Predictions of a model fitted to DFT (not calculations).

At the ML-r²SCAN+rVV10 level, melt-quenched amorphous TeO₂–PbO–ZnO (61 mol% TeO₂, 28 mol% PbO, 11 mol% ZnO) (remark: a learned potential made the glass) shows a Young's modulus of 35 GPa.